* BiNbO4 (bismuth orthoniobate) (Cc), (101) face, from the bulk band edges: ML-HSE06 valence band maximum below the vacuum level 7.73 eV
* ScNbO4 (scandium orthoniobate) (Pnc2), interstitial H atom: ML-DD-RSH-CAM (remark: further charges may be stable) (+/0) donor level above the valence band 4.79 eV